At the ML-DFT-r2SCAN level, Ca3Pd7As4 (C2/m) shows a L* of 72.9. At the ML-DFT-r2SCAN level, Ba2Ta5GaIr4O7 (Fm-3m) shows a L* of 67.5. According to ML-DFT-r2SCAN, LaCdGa (P6_3/mmc) has a L* of 77.7. According to ML-DFT-r2SCAN, Mg3Sc5Co24AgIr3 (P6_3/mcm) has a L* of 81.1. At the ML-DFT-r2SCAN level, Yb2Er5Ag2SbAu2 (P1) shows a L* of 75.6. At the ML-DFT-r2SCAN level, Pd2Fe5AlSi2 (P4/mbm) shows a L* of 78.8. According to ML-DFT-r2SCAN, Ta4C3N (P6_3/mmc) has a L* of 81.4. At the ML-DFT-r2SCAN level, TiMnRhPt (F-43m) shows a L* of 75.1. According to ML-DFT-r2SCAN, Sr2Eu(VO4)2 (C2/m) has a L* of 39.4. At the ML-DFT-r2SCAN level, ScZn2S3 (P6/mmm) shows a L* of 46.1. According to ML-DFT-r2SCAN, CoSi6 (Im-3m) has a L* of 76.6. At the ML-DFT-r2SCAN level, NiRh2Ga8 (C2/m) shows a L* of 78.4. According to ML-DFT-r2SCAN, ScZnCuAu (Cmcm) has a L* of 78.1. According to ML-DFT-r2SCAN, Cs3As2 (P4/m) has a L* of 50.6. At the ML-DFT-r2SCAN level, Y3Cu2Mn (P4/mmm) shows a L* of 70.9. At the ML-DFT-r2SCAN level, Sr4GaSn3 (Pmm2) shows a L* of 71.8. According to ML-r2SCAN+rVV10, IrPtTe3 (R-3m) has a L* of 76.1. According to ML-DFT-r2SCAN, ScRu2 (P6_3/mmc) has a L* of 84.8. According to ML-DFT-r2SCAN, SrNi5Ta7 (Imm2) has a L* of 79.2. According to ML-DFT-r2SCAN, Ta6IrAs (Pm-3) has a L* of 83.4. At the ML-DFT-r2SCAN level, Ni4BiAs3 (Cmcm) shows a L* of 81.9. According to ML-DFT-r2SCAN, SrAl2TlSiNi3 (Cmcm) has a L* of 76.2. At the ML-DFT-r2SCAN level, La4Hf2Sc2Si3Pd3 (Cmce) shows a L* of 76.0. At the ML-DFT-r2SCAN level, ZrNi6Al6 (P1) shows a L* of 76.0. According to ML-DFT-r2SCAN, Sn5Au2SeF5 (I4/mmm) has a L* of 69.2. At the ML-DFT-r2SCAN level, La2Mg4AuSn3 (P-4m2) shows a L* of 77.5. According to ML-DFT-r2SCAN, Sc12Ni5Bi (Immm) has a L* of 75.8. At the ML-DFT-r2SCAN level, La2Rh3SiGa4 (P-4m2) shows a L* of 78.1. At the ML-DFT-r2SCAN level, Ti4SiN2Pt (P-6m2) shows a L* of 79.5. At the ML-DFT-r2SCAN level, YbAg2 (Imma) shows a L* of 87.4. According to ML-DFT-r2SCAN, YNiAu2Zn (P3m1) has a L* of 81.6. According to ML-DFT-r2SCAN, Ca3PdNi2 (Cmmm) has a L* of 80.8.